Surrogate-model predictions

## theta-Al2O3, nearest-neighbour configuration of one F atom in an interstitial position and a single C interstitial
ML-HSE06 results
binding energy (positive if they attract) (C_i(-2) + F_i(-1) → C_i–F_i(-3)): -0.27 eV